Provenance: each value below was estimated by a machine-learned model emulating the named method, and none was calculated or measured. Some random noise has been added.

The short answer is that the ML-HSE06 E_bind (neutral pair from neutral constituents, energy released on pairing) for the Li_Al–P_O center in alpha-Al2O3 (R-3c, No. 167) is 2.8 eV.
ML-HSE06 binding energy (isolated defects minus complex) for neutral defects for Bi on S's site next to interstitial Pd in zinc-blende ZnS (F-43m): about 3.0 eV.
We consider P on C's site next to Se on C's site in C (Fd-3m), for which the ML-HSE06 E_b (neutral defects, energy released on pairing) is about 0.7 eV.
Within the ML-HSE06 approximation, the binding energy (positive if they attract) (between neutral defects) for the Be_Zn–Zr_i center in cubic ZnSe takes the value 0.5 eV.
For the binding energy (positive if they attract) (between neutral defects) for chlorine in an interstitial position neighboring ruthenium in an interstitial position in wurtzite AlN (No. 186), the ML-HSE06 value is 2.7 eV.
Entry for a vacancy–Mn defect pair (Va_{N}–Mnᵢ) in wurtzite gallium nitride (P6₃mc, no. 186): ML-HSE06 association energy for neutral pair from neutral constituents (positive means attraction) = 2.6 eV.
Question: For the F-O pair (F_O–O_i) in B1 MgO, what is the association energy (positive means attraction) for neutral defects in ML-HSE06? Answer: about 5.6 eV.
The ML-HSE06 Eb (positive if bound) for neutral pair from neutral constituents for a vacancy of Ti next to Sb on Ti's site in tetragonal SrTiO3 (I4/mcm) is 3.4 eV.
With the ML-HSE06 functional, the binding energy (positive if they attract) (between neutral defects) for the Mn-N pair (Mn<sub>i</sub>–N<sub>i</sub>) in monoclinic Ga<sub>2</sub>O<sub>3</sub> works out to about 4.45 eV.
Next is a vacancy of Si next to Ti on Si's site in beta-Si3N4 (P63/m), where ML-HSE06 puts the binding energy (positive if they attract) (between neutral defects) at 0.9 eV.
The binding energy (positive if they attract) (between neutral defects) obtained with ML-HSE06 for a nearest-neighbor Co_i–Te_N pair in 2H-AlN is 0.2 eV.
ML-HSE06 pairing energy for neutral defects (energy cost of separating the pair) for the (S_Te + W_i) complex in zinc-blende cadmium(II) telluride (F-43m): 0.51 eV.
